# ML estimates for known or invented materials (not calculations)

Within ML-DFT-r2SCAN, a PdBi2/InAs (001) Schottky contact is found to have an interface energy of 0.65 J/m². Within ML-DFT-r2SCAN, an AuPb2/AlGaAs2 (110) Schottky contact is found to have an interface energy of 0.72 J/m². a ZrPd3/β-Ga2O3 (010) Schottky contact was studied in ML-DFT-r2SCAN, where its interface energy equals 0.85 J/m². ScNiGa2 on Cd2SeTe(110) was studied in ML-DFT-r2SCAN, where its interface energy equals 0.28 J/m². a Fe3Si/β-Ga2O3 (001) Schottky contact was studied in ML-DFT-r2SCAN, where its interface energy equals 2.34 J/m². Within ML-DFT-r2SCAN, a V3B2/β-Ga2O3 (-201) Schottky contact is found to have an interface energy of -0.29 J/m². Within ML-DFT-r2SCAN, a ZrW2/3C-SiC (001) Schottky contact is found to have an interface energy of 1.70 J/m². a Nb5Si3/AlAs (001) Schottky contact was studied in ML-DFT-r2SCAN, where its interface energy equals 1.39 J/m². Within ML-DFT-r2SCAN, TiB on AlAs(110) is found to have an interface energy of 1.46 J/m². a Ta3B4/AlGaN2 (10-10) Schottky contact was studied in ML-DFT-r2SCAN, where its interface energy equals 2.17 J/m². ZrRu2 on Si(111), with segregated Be was studied in ML-DFT-r2SCAN, where its interface energy equals -0.35 J/m². Ti3Ir on AlP(001) was studied in ML-DFT-r2SCAN, where its interface energy equals 0.22 J/m². a MgY/O-terminated diamond (001) Schottky contact was studied in ML-DFT-r2SCAN, where its interface energy equals -6.65 J/m². W2B on InP(001) was studied in ML-DFT-r2SCAN, where its interface energy equals 1.50 J/m². Within ML-DFT-r2SCAN, a FeNi/Ge (001) Schottky contact is found to have an interface energy of 1.76 J/m². Within ML-DFT-r2SCAN, an Y5Si3/AlAs (001) Schottky contact is found to have an interface energy of -0.49 J/m². Ti2Ga3 on InP(110) was studied in ML-DFT-r2SCAN, where its interface energy equals 0.64 J/m². a Zr3Ir/InAlP2 (001) Schottky contact was studied in ML-DFT-r2SCAN, where its interface energy equals -0.68 J/m². Within ML-DFT-r2SCAN, a NbPt2/GaN (0001) Schottky contact is found to have an interface energy of 1.82 J/m². Within ML-DFT-r2SCAN, a Eu/CdZnTe2 (001) Schottky contact is found to have an interface energy of -4.16 J/m². Within ML-DFT-r2SCAN, an Er/β-Ga2O3 (100) Schottky contact is found to have an interface energy of -6.94 J/m². a Mg5Ga2/ZnS (001) Schottky contact was studied in ML-DFT-r2SCAN, where its interface energy equals -0.45 J/m². a TaIr/Ga2AsSb (001) Schottky contact was studied in ML-DFT-r2SCAN, where its interface energy equals 1.12 J/m². Within ML-DFT-r2SCAN, a MgRh/BAs (001) Schottky contact is found to have an interface energy of 0.30 J/m².